Predictions of a model fitted to DFT (not first-principles results):

Se in hcp Co at 900 K / ML-DFT (r2SCAN) / free energy of segregation to grain boundaries: -0.69 eV
Co(0001)–C-ended Ti3AlC(001) interface / ML-r²SCAN+rVV10 (remark: this method failed a lab check) / work of separation: 3.85 J/m²
MgHfO3 (magnesium hafnate) (R-3), O self-interstitial / ML-r²SCAN with HSE06 band edges (remark: further charges may be stable) / transition level above valence band (+1/0): 1.02 eV
SrZn2OTe2 (R3m) / ML-DFT (r2SCAN) / mean electron effective mass: 0.179 electron masses